Figure 3. Structure of Co2Sm2O5, whose ML-estimated atomic volume is 12.0 Å³.